# Neural-network predictions for known or invented materials (not simulated directly)

Calculations on Ba3Mg4As4 (Immm) with ML-r2SCAN yield a Debye sound velocity vD of 2.8 km s⁻¹.
Calculations on EuPd2Sb2 (P4/nmm) with ML-r2SCAN yield a Debye sound velocity vD of 1.7 km s⁻¹.
Calculations on GeGa5 (P-3m1) with ML-r2SCAN yield a Debye sound velocity vD of 2.0 km s⁻¹.
Calculations on Cu2SmP2 (#121) with ML-r2SCAN yield a Debye sound velocity vD of 3.0 km s⁻¹.
With ML-r2SCAN, we obtain for Al5RhSc6 (#65) a Debye sound velocity vD of 3.7 km s⁻¹.
Calculations on Sn4Zn30Ti23Zr2 (#148) with ML-r2SCAN yield a Debye sound velocity vD of 3.2 km s⁻¹.
Calculations on GaSr2Si2 (#65) with ML-r2SCAN yield a Debye sound velocity vD of 3.3 km s⁻¹.
With ML-r2SCAN, we obtain for Ti2IrRhY (#119) a Debye sound velocity vD of 2.4 km s⁻¹.
With ML-r2SCAN, we obtain for Pt2Ir (Immm) a Debye sound velocity vD of 2.5 km s⁻¹.
Calculations on Os4Ge3Si (#146) with ML-r2SCAN yield a Debye sound velocity vD of 2.8 km s⁻¹.
Calculations on SiNi4SnOsPt (Pmm2) with ML-r2SCAN yield a Debye sound velocity vD of 2.8 km s⁻¹.
Calculations on Hf3Ru3AlAs2 (P-62m) with ML-r2SCAN yield a Debye sound velocity vD of 3.2 km s⁻¹.
Calculations on HfGdSb (#129) with ML-r²SCAN+rVV10 yield a Debye sound velocity vD of 2.4 km s⁻¹.
Calculations on Tm6CuS5 (C2/m) with ML-r2SCAN yield a Debye sound velocity vD of 2.9 km s⁻¹.
With ML-r2SCAN, we obtain for HfLuC (#62) a Debye sound velocity vD of 2.8 km s⁻¹.
With ML-r2SCAN, we obtain for PtFe6Zn5 (#71) a Debye sound velocity vD of 2.7 km s⁻¹.
With ML-r2SCAN, we obtain for NaTi2N2 (#15) a Debye sound velocity vD of 4.7 km s⁻¹.
Calculations on SrNiC2O6 (#2) with ML-r²SCAN+U yield a Debye sound velocity vD of 3.4 km s⁻¹.
Calculations on HfSb (#198) with ML-r2SCAN yield a Debye sound velocity vD of 2.6 km s⁻¹.
With ML-r²SCAN+U, we obtain for VZr2Ca3O9 (#12) a Debye sound velocity vD of 5.1 km s⁻¹.
With ML-r²SCAN+rVV10, we obtain for Y4AsSe3 (#65) a Debye sound velocity vD of 3.2 km s⁻¹.
Calculations on Sr4Cu2WMoO12 (P4/m) with ML-r2SCAN yield a Debye sound velocity vD of 3.4 km s⁻¹.
With ML-r²SCAN+rVV10, we obtain for Ca4Te3F2 (#12) a Debye sound velocity vD of 2.6 km s⁻¹.
With ML-r2SCAN, we obtain for Y2RuAl (P4/mmm) a Debye sound velocity vD of 3.1 km s⁻¹.
Calculations on WNb4Co (Cmmm) with ML-r2SCAN yield a Debye sound velocity vD of 3.0 km s⁻¹.
With ML-r2SCAN, we obtain for SrMgZnF6 (P-31c) a Debye sound velocity vD of 3.1 km s⁻¹.
With ML-r2SCAN, we obtain for NbTaB3 (#63) a Debye sound velocity vD of 5.3 km s⁻¹.
With ML-r2SCAN, we obtain for Ti3MoIr2 (P-3m1) a Debye sound velocity vD of 3.5 km s⁻¹.
With ML-r2SCAN, we obtain for Al3ZnCa4 (#25) a Debye sound velocity vD of 3.5 km s⁻¹.
With ML-r2SCAN, we obtain for PdAg4Sc (#216) a Debye sound velocity vD of 2.2 km s⁻¹.
Calculations on Y2Ir3Al (R-3m) with ML-r2SCAN yield a Debye sound velocity vD of 2.7 km s⁻¹.
Calculations on La3Zr2Ti30Pd5 (P-1) with ML-r2SCAN yield a Debye sound velocity vD of 3.0 km s⁻¹.